crystal, space group, theory, plasma frequency [eV]
Nb5Cr4Al, P4/mmm, ML-DFT (r2SCAN), 3.91
Ba5La6Mg4In6Sn4, P4/mbm, ML-DFT (r2SCAN), 1.58
cubic GaMo4S8, -, ML-DFT (r2SCAN), 0.91
Ta2Bi3Pt20, P-4m2, ML-DFT (r2SCAN), 2.59
Ti3Ga18Sn4Pt6, R-3m, ML-DFT (r2SCAN), 3.01
Mg7SiPd7Pt18, Pm, ML-DFT (r2SCAN), 3.48
Mn4PtC2, Cmcm, ML-DFT (r2SCAN), 2.67
Sc2Ti4PdIn, P4/mmm, ML-DFT (r2SCAN), 1.92
RhAlP, P4/nmm, ML-DFT (r2SCAN), 4.61
Ca3La7Zn21Au11, Cmmm, ML-DFT (r2SCAN), 3.14
Ti3NSe2, Pmc2_1, ML-DFT (r2SCAN), 1.82
Y3RhGa3In2, P-62m, ML-DFT (r2SCAN), 3.09